Learned estimates of DFT results:

R-3m LaCuO2(01-12) on P-4m2 AlInAs2(001) [zincblende (100)] by ML-r²SCAN+rVV10 with HSE06 band edges => valence offset (film less substrate) -1.7 eV
amorphous Ga46B43W11 oxide by ML-r²SCAN+rVV10 (remark: a learned potential made the glass) => Young's modulus 56 GPa